Within ML-DFT-r2SCAN, a neutral O vacancy in Li3IrPd3O9 [P-1] (O-rich) is found to have a ΔM$_{tot}$ of 0.0 Bohr magnetons.
Within ML-DFT-r2SCAN, a neutral O vacancy in CaLiS2O7 [P21/c] (O-rich) is found to have a ΔM$_{tot}$ of 0.0 Bohr magnetons.
The point defect V$_{O}$[0] in Ba$_{3}$Sc$_{2}$Si$_{3}$O$_{12}$ [Ia$\bar{3}$d, no. 230] (O-rich) was studied in ML-DFT-r2SCAN, where its ΔM$_{tot}$ equals 0.0 Bohr magnetons.
The point defect V$_{N}$[0] in Mg$_{2}$TlAsN$_{4}$ [Pmn2$_{1}$, no. 31] (N-rich) was studied in ML-DFT-r2SCAN, where its ΔM$_{tot}$ equals 0.9 Bohr magnetons.
The point defect V$_{O}$[0] in Ba$_{7}$Cr$_{6}$O$_{18}$ (barium chromium oxide) [P2$_{1}$, no. 4] (O-rich) was studied in ML-r²SCAN+U, where its ΔM$_{tot}$ equals 0.7 Bohr magnetons.
The point defect V$_{Pt}$[0] in ZnPt$_{3}$RhSe$_{3}$ (zinc platinum rhodium selenide) [P$\bar{1}$, no. 2] (Pt-rich) was studied in ML-DFT-r2SCAN, where its ΔM$_{tot}$ equals 0.0 Bohr magnetons.
Within ML-r²SCAN+U+rVV10, a neutral Mo vacancy in TlCdMoF6 [P-31c] (Mo-rich) is found to have a ΔM$_{tot}$ of -3.5 Bohr magnetons.
Within ML-DFT-r2SCAN, the point defect V$_{Ir}$[0] in Ta-Fe-Ir-Ru compound Ta$_{3}$FeIrRu$_{2}$ [P4/mmm, no. 123] (Ir-rich) is found to have a ΔM$_{tot}$ of 0.0 Bohr magnetons.
The point defect V$_{O}$[0] in SrTcIrO$_{6}$ (strontium technetium iridium oxide) [P312, no. 149] (O-rich) was studied in ML-r²SCAN+U, where its ΔM$_{tot}$ equals 0.1 Bohr magnetons.
The point defect Vac$_{Ni}$[0] in Ni$_{2}$VGe (nickel vanadium germanide) [Fm$\bar{3}$m, no. 225] (Ni-rich) was studied in ML-DFT-r2SCAN, where its ΔM$_{tot}$ equals 0.0 Bohr magnetons.
Within ML-DFT-r2SCAN, a neutral B vacancy in K2AlAg2B7Se14 [P4] (B-rich) is found to have a ΔM$_{tot}$ of 1.0 Bohr magnetons.
The point defect V$_{O}$[0] in Ca$_{3}$In$_{2}$O$_{6}$ (calcium indium oxide) [I4/mmm, no. 139] (O-rich) was studied in ML-DFT-r2SCAN, where its ΔM$_{tot}$ equals 0.0 Bohr magnetons.
The point defect V$_{H}$[0] in C$_{5}$H$_{4}$NI [Fdd2, no. 43] (H-rich) was studied in ML-DFT-r2SCAN, where its ΔM$_{tot}$ equals 1.0 Bohr magnetons.
The point defect V$_{Ti}$[0] in Ti$_{5}$Co$_{4}$P (titanium cobalt phosphide) [Immm, no. 71] (Ti-rich) was studied in ML-DFT-r2SCAN, where its ΔM$_{tot}$ equals -0.5 Bohr magnetons.
The point defect Vac$_{O}$[0] in KV(HCrO$_{3}$)$_{2}$ [Cmc2$_{1}$, no. 36] (O-rich) was studied in ML-r²SCAN+U, where its ΔM$_{tot}$ equals 0.6 Bohr magnetons.
Within ML-r²SCAN+rVV10, a neutral Te vacancy in Cd4TeSe3 [Pmm2] (Te-rich) is found to have a ΔM$_{tot}$ of 0.0 Bohr magnetons.
The point defect V$_{Mg}$[0] in Cu-Mg-Au compound Cu$_{2}$MgAu [Fm$\bar{3}$m, no. 225] (Mg-rich) was studied in ML-DFT-r2SCAN, where its ΔM$_{tot}$ equals 0.0 Bohr magnetons.
The point defect V$_{P}$[0] in TaPNI$_{7}$ [P2$_{1}$/c, no. 14] (P-rich) was studied in ML-r²SCAN+rVV10, where its ΔM$_{tot}$ equals 1.1 Bohr magnetons.
Within ML-DFT-r2SCAN, a neutral hafnium monovacancy in HfNbO4 [P2_1/c, monoclinic] (hafnium-rich environment) is found to have a ΔM$_{tot}$ of -0.1 Bohr magnetons.
The point defect V$_{O}$[0] in BaMg$_{2}$(PO$_{4}$)$_{2}$ [R$\bar{3}$, no. 148] (O-rich) was studied in ML-r²SCAN+U, where its ΔM$_{tot}$ equals 0.0 Bohr magnetons.
Within ML-DFT-r2SCAN, the point defect V$_{Ge}$[0] in Ga$_{3}$Ge (gallium germanide) [Fm$\bar{3}$m, no. 225] (Ge-rich) is found to have a ΔM$_{tot}$ of 0.0 Bohr magnetons.
The point defect V$_{Ge}$[0] in germanium diselenide (GeSe$_{2}$) [P4$_{2}$/nmc, no. 137] (Ge-rich) was studied in ML-r²SCAN+rVV10, where its ΔM$_{tot}$ equals 0.0 Bohr magnetons.
Within ML-DFT-r2SCAN, the point defect V$_{O}$[0] in barium antimonate (BaSb$_{2}$O$_{6}$) [Pbam, no. 55] (O-rich) is found to have a ΔM$_{tot}$ of 0.0 Bohr magnetons.
Within ML-DFT-r2SCAN, the point defect V$_{Sb}$[0] in Hf$_{2}$Zr$_{3}$Sb$_{3}$ (hafnium zirconium antimonide) [P6$_{3}$/mcm, no. 193] (Sb-rich) is found to have a ΔM$_{tot}$ of 0.0 Bohr magnetons.
Within ML-r²SCAN+rVV10, the point defect V$_{Cs}$[0] in Cs$_{6}$GaP$_{3}$ (cesium gallium phosphide) [P2$_{1}$/m, no. 11] (Cs-rich) is found to have a ΔM$_{tot}$ of 1.0 Bohr magnetons.
The point defect V$_{Hf}$[0] in Hf$_{2}$C (hafnium carbide) [P$\bar{3}$m1, no. 164] (Hf-rich) was studied in ML-DFT-r2SCAN, where its ΔM$_{tot}$ equals 0.0 Bohr magnetons.
The point defect V$_{O}$[0] in C$_{14}$H$_{20}$Hf$_{2}$NaO$_{2}$P [Cc, no. 9] (O-rich) was studied in ML-r²SCAN+rVV10, where its ΔM$_{tot}$ equals 0.0 Bohr magnetons.
A neutral Pd vacancy in Pd3Sb2S8 [P-3m1] (Pd-rich) was studied in ML-r²SCAN+rVV10, where its ΔM$_{tot}$ equals 0.0 Bohr magnetons.
A neutral Se vacancy in Cd5TeSe4 [I-4m2] (Se-rich) was studied in ML-DFT-r2SCAN, where its ΔM$_{tot}$ equals 0.0 Bohr magnetons.
The point defect V$_{Si}$[0] in LaCo$_{3}$Si$_{2}$ (lanthanum cobalt silicide) [Imma, no. 74] (Si-rich) was studied in ML-DFT-r2SCAN, where its ΔM$_{tot}$ equals 0.1 Bohr magnetons.
A neutral Sn vacancy in Ca2SnO4 [Fd-3m] (Sn-rich) was studied in ML-DFT-r2SCAN, where its ΔM$_{tot}$ equals 0.0 Bohr magnetons.
A neutral In vacancy in InEuSiSe4 [P212121] (In-rich) was studied in ML-r²SCAN+rVV10, where its ΔM$_{tot}$ equals -1.1 Bohr magnetons.